Estimates from a network trained on simulations for known or invented materials.

Si covered by a-Nd0.8Si0.2O1.6 by ML-r²SCAN with hybrid band edges (remark: a learned potential made the glass; this method failed a lab check; 4f levels left out) → electron injection barrier 2.06 eV
4H-SiC covered by a-Sc0.6P0.4O1.16N0.5 by ML-r²SCAN with hybrid band edges (remark: a learned potential made the glass; this method failed a lab check) → electron injection barrier 1.50 eV
1L-WSe2 covered by a-AlO1.29N0.14 by ML-r²SCAN with hybrid band edges (remark: a learned potential made the glass; this method failed a lab check) → electron injection barrier 1.23 eV
GaN covered by a-Nb0.6Mg0.4O1.9 by ML-r²SCAN with hybrid band edges (remark: a learned potential made the glass; this method failed a lab check) → electron injection barrier 1.09 eV
GaN covered by a-Dy0.7La0.3O1.5 by ML-r²SCAN with hybrid band edges (remark: a learned potential made the glass; this method failed a lab check; 4f levels left out) → electron injection barrier 1.45 eV
4H-SiC covered by a-GeMgO3 by ML-r²SCAN with hybrid band edges (remark: a learned potential made the glass; this method failed a lab check) → electron injection barrier 0.06 eV
3C-SiC covered by a-Zr0.6Si0.4O2 by ML-r²SCAN with hybrid band edges (remark: a learned potential made the glass; this method failed a lab check) → electron injection barrier 2.41 eV
GaN covered by a-SiZrS4 by ML-r²SCAN with hybrid band edges (remark: a learned potential made the glass; this method failed a lab check) → electron injection barrier 1.29 eV
amorphous In2Ti2O7 on monolayer WSe2 by ML-r²SCAN with hybrid band edges (remark: a learned potential made the glass; this method failed a lab check) → electron injection barrier -0.20 eV
4H-SiC covered by a-Si0.8Nb0.2O1.8N0.2 by ML-r²SCAN with hybrid band edges (remark: a learned potential made the glass; this method failed a lab check) → electron injection barrier 1.24 eV
1L-MoSe2 covered by a-Ca2Ga2O7 by ML-r²SCAN with hybrid band edges (remark: a learned potential made the glass; this method failed a lab check) → electron injection barrier 1.66 eV
SiGe covered by a-Si0.9Sc0.1O1.95 by ML-r²SCAN with hybrid band edges (remark: a learned potential made the glass; this method failed a lab check) → electron injection barrier 3.57 eV
4H-SiC covered by a-Nd0.6Al0.4O0.91N0.39 by ML-r²SCAN with hybrid band edges (remark: a learned potential made the glass; this method failed a lab check; 4f levels left out) → electron injection barrier 0.12 eV
amorphous Pr0.6Sc0.4O1.5 on GaN by ML-r²SCAN with hybrid band edges (remark: a learned potential made the glass; this method failed a lab check; 4f levels left out) → electron injection barrier 1.59 eV
Si covered by a-Ta0.8Y0.2O2.3 by ML-r²SCAN with hybrid band edges (remark: a learned potential made the glass; this method failed a lab check) → electron injection barrier 0.79 eV
GaN covered by a-Sc0.9Sn0.1O1.55 by ML-r²SCAN with hybrid band edges (remark: a learned potential made the glass; this method failed a lab check) → electron injection barrier 1.30 eV
GaN covered by a-Si0.8La0.2O1.9 by ML-r²SCAN with hybrid band edges (remark: a learned potential made the glass; this method failed a lab check) → electron injection barrier 3.59 eV
Si3Ge covered by a-Hf2Nb2O9 by ML-r²SCAN with hybrid band edges (remark: a learned potential made the glass; this method failed a lab check) → electron injection barrier 0.70 eV
4H-SiC covered by a-Hf0.8In0.2O1.9 by ML-r²SCAN with hybrid band edges (remark: a learned potential made the glass; this method failed a lab check) → electron injection barrier -0.03 eV
amorphous Zr0.6Al0.4S1.54N0.17 on GaN by ML-r²SCAN with hybrid band edges (remark: a learned potential made the glass; this method failed a lab check) → electron injection barrier 0.87 eV
1L-MoSe2 covered by a-Al0.9Sm0.1O1.5 by ML-r²SCAN with hybrid band edges (remark: a learned potential made the glass; this method failed a lab check; 4f levels left out) → electron injection barrier 1.93 eV
SiGe3 covered by a-Dy2Ti2O7 by ML-r²SCAN with hybrid band edges (remark: a learned potential made the glass; this method failed a lab check; 4f levels left out) → electron injection barrier 1.56 eV
InP covered by a-Ti0.6Nb0.4O2.2 by ML-r²SCAN with hybrid band edges (remark: a learned potential made the glass; this method failed a lab check) → electron injection barrier 1.26 eV
4H-SiC covered by a-P0.6Y0.4O2.1 by ML-r²SCAN with hybrid band edges (remark: a learned potential made the glass; this method failed a lab check) → electron injection barrier 3.12 eV